Estimates, from a fitted model

# ML-estimated forbidden gap [eV]; ML-estimated volume per atom [Å^3]
Cl1 In1 O3 Sr2 3.79 17.06
Lu0.4Dy0.6VO4 3.63 13.25
Li1.98Cs0.02IrO3 0.30 9.25
Ba2Zn3As0.6P1.4O2 1.45 18.86
K3TbV2O8 3.56 16.45
Bi0.3Nb1.7Cu3O8 2.33 12.25
CaSeF 1.98 19.22
Zn0.06Fe0.94BiSe3O9 2.50 14.57
Al1 Bi3 K4 Se8 1.07 29.9
Cs2Si2S5 4.02 30.2
Ga1.84Fe0.16O3 3.92 10.59
Ba0.98Cd0.02YAgSe3 2.15 26.5
Cs0.4Rb0.6KSe 2.76 38.8
SrZr0.56Ti0.44O3 3.50 12.94
Ba1 Co1 N1 S1 0.68 19.64
Yb0.97Sm0.03Br3 3.25 32.6
Li5B0.98Cr0.02O4 5.27 8.71
KNbTe2O7 3.70 16.00
Cs2Sn0.91In0.2I5.8 1.16 44.7
H4 Mn2 O9 Sb2 2.74 10.05
Ag1 Er3 La2 S6 Te2 1.72 25.8
Li5.82Na0.18AsS5I 2.63 20.6
I6 Na2 Pt1 1.30 35.9
Cu2SiO4 2.60 10.56
Ag0.9K0.1AsS2 2.16 22.1
O4 P1 Pb2 3.88 15.99
PRu0.25Pt0.75S 1.24 15.83
Pb0.01Fe0.99AgO2 1.86 12.46
Na1 P2 Sb1 Se6 1.89 26.1
Eu1 Na2 Si4 0.66 23.6
CsSnSb 0.57 40.8
Ag3 As1 Se6 Y2 1.42 23.7